# Output of a DFT surrogate for real and hypothetical materials (not calculations)

With ML-r²SCAN, we obtain for orthorhombic Cr3 N4 Sc1 [Amm2, No. 38] a directionally averaged lattice thermal conductivity κ_l at 300 K for a monoisotopic composition (Peierls–Boltzmann equation, r2SCAN) of 37 W/(m K).

Calculations on Co vacancy in La3CoGeSe7 [P63] with ML-DD-RSH-CAM (remark: further charges may be stable) yield a (0/+) CTL above the VBM of 0.3 eV.

With ML-r2SCAN+rVV10, we obtain for melt-quenched amorphous gallium tin zinc indium oxide (Ga0.31Sn0.28Zn0.22In0.19O1.53) (remark: a learned potential made the glass) a density of 6.1 g/cc.

Calculations on vanadium at the Zn position in tetragonal Na1 P1 Zn1 [P4/nmm, No. 129] with ML-DD-RSH-CAM (remark: further charges may be stable) yield a (0/+) CTL above the VBM of 0.6 eV.

With ML-r²SCAN, we obtain for Ir in the Al matrix (T = 400 K) a ΔG_seg at grain boundaries of -0.6 eV.

Calculations on double perovskite Ca3WO6(001) on top of rhombohedral perovskite PrAlO3(11-20), lattice match 2 with ML-r2SCAN+rVV10 (remark: this method failed a lab check) yield an ideal work of separation of 2.0 J m-2.

Calculations on the ZnxCd1−xSe (x = 0.375)–InP heterointerface on a (001) In0.625Al0.375As substrate with ML-HSE06 + SOC (remark: this method failed a lab check) yield a conduction band offset E_c(InP) − E_c(Zn0.375Cd0.625Se) of 0.1 eV.

Calculations on a (30-31)-oriented surface of hexagonal Ca1 Cu4 La1 [P6/mmm, No. 191] with ML-r²SCAN yield a workfunction of 3.1 eV.

Calculations on orthorhombic Ag1 Li1 Na2 Se2 [Ibam, No. 72] with ML-r2SCANh yield a static dielectric constant of 10.

Calculations on monoclinic As6 Ga3 Mn1 Pu4 Ru7 [Cm, No. 8] with ML-GGA-PBEsol yield an incompressibility of 151 GPa.

Calculations on tetragonal Co1 Nb1 Ti1 [P4/nmm, No. 129] with ML-r²SCAN yield a plasma frequency ω_p of 4.2 eV.

Calculations on the (0001) surface of CsZr2MoS6 [P63/mcm] with ML-RPBE yield a H2O adsorption energy (RPBE) of -0.4 eV.

With ML-r2SCAN+rVV10, we obtain for SrCuSb [P63/mmc] a plasma frequency ω_p of 0.6 eV.

Calculations on ML HfS2 contacted by Rh(111) with ML-r2SCAN+rVV10 yield a work of separation without relaxation of 1.6 J m-2.

With ML-r²SCAN, we obtain for the Ga–Sn exchange defect in orthorhombic Ga1 Sn1 Sr2 [Amm2, No. 38] (charge: 0) an E_f (close antisite pair) of 0.2 eV.

Calculations on a HfRh3/Si(100) stack, with interfacial Sb with ML-r2SCAN with HSE06 band edges (remark: this method failed a lab check) yield a barrier height Φ_Bn of 0.5 eV.